Machine-learning estimates, not calculations

{"compound": "germanium", "system": "nearest-neighbour pair of Co at a site normally held by Ge and a single Ga atom replacing Ge", "method": "estimated HSE06", "binding energy with the Fermi level at the conduction band's bottom [eV]": -0.22}
{"compound": "wurtzite ZnO", "system": "substitutional P on the O site and Ag at a site normally held by Zn on neighbouring sites", "method": "ML-estimated HSE06", "stabilization energy of the pair in Ag_Zn(+1) + P_O(+1) → Ag_Zn–P_O(+2) [eV]": 2.24}